Machine-learning estimates for possibly hypothetical materials (not calculations):

We ran ML-r²SCAN on ZrPb2Ir (P4/mmm) and found that its shear modulus is 28.0 GPa.
When ZrSnBi2 (P6/mmm) is calculated with ML-r²SCAN, the shear modulus is 28.4 GPa.
We ran ML-r2SCAN+rVV10 on C18H13ClN2O (P-1) and found that its shear modulus is 5.3 GPa.
When Zn2Cu3Si3Pt10 (P4/nmm) is calculated with ML-r²SCAN, the shear modulus is 72 GPa.
When SiSn2 (Fd-3m) is calculated with ML-r2SCAN+rVV10, the shear modulus is 28.0 GPa.
When CaRh2O6 (P-31m) is calculated with ML-r²SCAN, the shear modulus is 45.5 GPa.
When C12H17BrO2 (P-1) is calculated with ML-r2SCAN+rVV10, the shear modulus is 5.4 GPa.
We ran ML-r2SCAN+U+rVV10 on H2Si3O7 (P21/m) and found that its shear modulus is 23.6 GPa.
We ran ML-r²SCAN on Cr3Cu6NiIr2 (P2/c) and found that its shear modulus is 74 GPa.
When Mn3VTe8 (R-3m) is calculated with ML-r2SCAN+rVV10, the shear modulus is 12.7 GPa.
When SrVCr3CN4 (Cm) is calculated with ML-r²SCAN, the shear modulus is 79 GPa.
When TlNdSe2 (R-3m) is calculated with ML-r2SCAN+rVV10, the shear modulus is 24.6 GPa.
We ran ML-r²SCAN on Al5In5Fe12Cu2 (Immm) and found that its shear modulus is 52 GPa.
We ran ML-r²SCAN on In3Cu2IrPd7Au2 (P4/mnc) and found that its shear modulus is 47.9 GPa.
When LaCo2In5 (Immm) is calculated with ML-r²SCAN, the shear modulus is 35.0 GPa.
When PdHfF6 (R-3) is calculated with ML-r2SCAN+rVV10, the shear modulus is 20.9 GPa.
We ran ML-r²SCAN on Ti9Mn9Bi2Sb2C12 (P-31m) and found that its shear modulus is 70 GPa.
When Ta44WB90 (C2/m) is calculated with ML-r²SCAN, the shear modulus is 230 GPa.
We ran ML-r2SCAN+U on Co8V15O29(BO3) (P1) and found that its shear modulus is 61 GPa.
We ran ML-GGA-PBEsol on Hf2Mn4Si5 (Ibam) and found that its shear modulus is 123 GPa.
When La6V6Ni5Ge7 (Immm) is calculated with ML-GGA-PBEsol, the shear modulus is 41.9 GPa.
When Ba2IrNbO6 (P21/m) is calculated with ML-r²SCAN, the shear modulus is 70 GPa.
We ran ML-r²SCAN on Al5Th2Zr3C2N8 (Pmmm) and found that its shear modulus is 139 GPa.
When Bi2CrO5Cl2 (C2/m) is calculated with ML-r2SCAN+rVV10, the shear modulus is 20.5 GPa.